* NaHf6MgScN10 (10-10) (P3): ML-r²SCAN surface energy σ 1.95 J/m^2
* Si0.52Al0.38Zr0.07B0.03O0.788N0.671 glass: ML-r2SCAN with HSE06's shift (remark: a learned potential made the glass; this method failed a lab check) predicted Tauc-plot optical bandgap 4.08 eV
* In0.25Al0.3125Ga0.4375As0.6875Sb0.3125/In0.8125Ga0.1875As0.1875P0.8125 heterostructure on InAs0.5625P0.4375(110): ML-HSE06 + spin-orbit coupling (remark: this method failed a lab check) barrier height for electrons going from In0.25Al0.3125Ga0.4375As0.6875Sb0.3125 to In0.8125Ga0.1875As0.1875P0.8125 -0.30 eV
* Y7B10H6N17 (P2_1/c), Si incorporated on the B sublattice (SiB), at the allowed chemical potentials that minimize its formation energy: ML-r2SCAN with HSE06 band edges (remark: further charges may be stable) E_form (EF at midgap) 1.48 eV
* H43Nb14C31N12 glass (3.254 g/cc): ML-r2SCAN+rVV10 (remark: a learned potential made the glass) Young's modulus 494 GPa
* CuZn (110)/wolframite-type ZnWO4 (010) stack: ML-r2SCAN+rVV10 (remark: this method failed a lab check) work of separation 0.68 J/m^2
* Gd4CoI5 (P-1): ML-HSE predicted band-gap energy 0.44 eV
* 90.7SiO2–7.7Sc2O3–1.6Y2O3 glass (mol%): an ML model of a learned potential density 2.40 g/cm³
* amorphous SiO2/HfO2 with an oxide layer of 75% Ho and 25% Y: ML-r²SCAN (remark: a learned potential made the glass; this method failed a lab check; the HfO2 is largely crystalline) Vt shift -0.352 V
* perovskite ScYO3, O vacancy (Vac_O) diffusion, ion charge: -2, path: the easiest: ML-HSE06 on a learned potential's paths Em 0.51 eV
* Ba6MoP6SeN15 (P-1), neutral N vacancy defect (VN), N-rich: ML-r²SCAN formation energy E_f 2.21 eV
* Tl3NbSe4 (Fdd2): ML-r2SCAN+rVV10 B0 21.8 GPa